Estimates for ideal, clean interfaces

According to estimated r2SCAN+rVV10, P63/mmc Mo2GaC(10-12) on I41/amd ZrSiO4(110) (remark: this method failed a lab check: work of separation) has a W_sep of 1 J/m2. At the estimated r2SCAN+rVV10 level, the platinum silicide (100) (Pnma)/cadmium diphosphide (110) (Pna21) interface (remark: this method failed a lab check: work of separation) shows a W_sep of 1.7 J/m2.